Rough figures, taken from calculations and perturbed at random

We ran approximate r2SCAN on Ge_int^+2 in BN (P63/mmc) (hexagonal) and found that its migration barrier (within the (0 0 1) plane) is 0.03 eV. When interstitial F diffusion in ZrSiO4 (I41/amd) (zircon-type, charge +1) is calculated with approximate r2SCAN (remark: At the highest saddle the closed shell isn't the lowest electronic state), the long-range migration barrier (along [0 1 0]) is 1.64 eV. When P atom at an interstitial site [-1] in La2O3 (P-3m1) (hexagonal) is calculated with approximate HSE06, the migration barrier (within the (0 0 1) plane) is 1.1 eV. We ran approximate HSE06 on interstitial Sb with charge +5 in Al2O3 (θ-phase) and found that its hopping barrier for long-range diffusion (along [0 1 0]) is 3.26 eV. We ran approximate r2SCAN on P in interstitial configuration, q = +5 in rhombohedral LiTaO3 (remark: In r2SCAN a form with the displaced host atom further from the guest, or the host further rearranged, lies up to 1.1 eV below the lowest compact form; The lowest form's or the saddle's largest moves, in the smaller cell and then in HSE06, add up to over 0.8 Å, so HSE06's value is less sure) and found that its activation energy for migration (in all three dimensions) is 2.56 eV. When N hopping via vacancies in ZrO2 (P21/c) (monoclinic, on O's site, paired with a vacancy of O, charge +1) is calculated with approximate r2SCAN, the migration barrier (within the (1 0 0) plane) is 1.91 eV. We ran approximate r2SCAN on Pt interstitial in charge state 0 in BAs (zinc-blende) and found that its long-range migration barrier (in all three dimensions) is 1.64 eV. When As on interstitial sites, q = -1 in wurtzite BeO is calculated with approximate r2SCAN, the activation energy for migration (in all three dimensions) is 0.81 eV. We ran approximate r2SCAN on migration of interstitial N in GaSb (F-43m) (zinc-blende, charge -1) (remark: r2SCAN's barrier changed by -0.35 eV from the smaller supercell to the larger, so it may not be converged in the cell's size; The final single points moved r2SCAN's barrier by +0.31 eV, so it depends on the k-points, or on which electronic state a run finds) and found that its migration barrier (in all three dimensions) is 1.17 eV. We ran approximate r2SCAN on Zn interstitial, q = +2 in SiGe (F-43m) (ordered zinc-blende) and found that its activation energy for migration (in all three dimensions) is 0.37 eV. We ran approximate HSE06 on Ti_In + V_In complex carrying total charge -2 in InP (F-43m) (zinc-blende) and found that its migration barrier (in all three dimensions) is 1.36 eV. When Mg_Sc bound to a nearest-neighbour Sc vacancy, q = -4 in Sc2O3 (Ia-3) (bixbyite) is calculated with approximate r2SCAN (remark: The guest and the vacancy have formal charges of one sign, so they may repel, and be kept together only by the definition), the long-range migration barrier (in all three dimensions) is 2.86 eV. We ran approximate HSE06 on N_i carrying total charge -3 in HfZrO4 (ordered ferroelectric) and found that its energy barrier for diffusion (excluding formation) (along [1 0 0]) is 1.16 eV. We ran approximate r2SCAN on interstitial Sn atoms carrying total charge 0 in HfO2 (Pca21) (polar orthorhombic) and found that its migration barrier (along [1 0 0]) is 1.35 eV. We ran approximate r2SCAN on the 0 state of mobile interstitial Ni in GaAs (zinc-blende) and found that its migration barrier (in all three dimensions) is 0.71 eV. We ran approximate r2SCAN on the interstitial H atom in charge state +1 in zinc-blende ZnTe and found that its migration barrier (in all three dimensions) is 0.7 eV. We ran approximate HSE06 on migration of interstitial H in CdTe (F-43m) (zinc-blende, charge -1) and found that its kinetic barrier to long-range diffusion (in all three dimensions) is 0.47 eV. When mobile interstitial Sn in charge state 0 in fluorite CaF2 is calculated with approximate HSE06 (remark: r2SCAN's barrier changed by -0.34 eV from the smaller supercell to the larger, so it may not be converged in the cell's size), the long-range migration barrier (in all three dimensions) is 0.47 eV. When Mn migration by the interstitial mechanism in Ga2O3 (C2/m) (β-phase, charge +3, unpaired electrons: 4) is calculated with approximate r2SCAN, the long-range migration barrier (along [0 1 0]) is 0.32 eV. When vacancy-assisted Au on Co sites (with V_Co) in hcp Co is calculated with approximate r2SCAN, the activation energy for migration (in all three dimensions) is 1.08 eV. We ran approximate r2SCAN on B on Ge moving with a neighbouring V_Ge with charge -1 in Ge (diamond-cubic) (remark: At the lowest form or the saddle a carrier is only weakly bound, and spreads over much of the supercell) and found that its migration energy (in all three dimensions) is 2.52 eV. When the interstitial Li atom carrying total charge +1 in wurtzite GaN is calculated with approximate r2SCAN, the migration energy (along [0 0 1]) is 1.15 eV. We ran approximate r2SCAN on Pt_Mo with a neighbouring V_Mo in Mo (bcc) and found that its migration barrier (in all three dimensions) is 1.56 eV. When interstitial C atoms in fcc Ag is calculated with approximate r2SCAN, the diffusion barrier (in all three dimensions) is 0.57 eV. When the interstitial F atom carrying total charge -1 in Si2N2O (orthorhombic) is calculated with approximate HSE06, the migration barrier (along [0 0 1]) is 1.1 eV. We ran approximate r2SCAN on He_int(0) in bixbyite Y2O3 and found that its hopping barrier for long-range diffusion (in all three dimensions) is 0.83 eV. When Al(Si) diffusing via V(Si) with charge -2 in 4H-SiC (unpaired electrons: 3) is calculated with approximate r2SCAN (remark: The lowest form has the vacancy as far from the guest as the definition allows, so they may repel, and be kept together only by the definition; If the spin changes on the way, to 1 unpaired electrons, the barrier in r2SCAN could be as low as 3.64 eV), the migration barrier (within the (0 0 1) plane) is 3.69 eV. When diffusing F interstitials in Cu (Fm-3m) (fcc) is calculated with approximate r2SCAN, the energy barrier for diffusion (excluding formation) (in all three dimensions) is 0.22 eV. When Si_int^+2 in zinc-blende ZnSe is calculated with approximate r2SCAN, the migration barrier (in all three dimensions) is 0.68 eV. We ran approximate r2SCAN on Ca interstitial carrying total charge +2 in Si3N4 (P63/m) (β-phase) and found that its kinetic barrier to long-range diffusion (along [0 0 1]) is 0.19 eV. When aluminum-vacancy-assisted migration of aluminum-site vanadium in fcc Al (Fm-3m) is calculated with approximate r²SCAN, the migration barrier for 3D percolation is 1.69 eV. We ran approximate HSE06 on mobile interstitial Cu carrying total charge +1 in ZnO (P63mc) (wurtzite) and found that its activation energy for migration (within the (0 0 1) plane) is 0.27 eV.